BaMgFe4Cl6F10 [P-1] by ML-r2SCAN+U => compressional wave velocity 4.18 km s⁻¹
cubic C10F20O2 [P-43m] by ML-r2SCAN+rVV10 => compressional wave velocity 2.84 km s⁻¹
Sr2SnAu3Ga4 [P-4m2] by ML-r2SCAN => compressional wave velocity 3.47 km s⁻¹
triclinic Rb6MgCo9Se13 [P1] by ML-r2SCAN+rVV10 => compressional wave velocity 3.05 km s⁻¹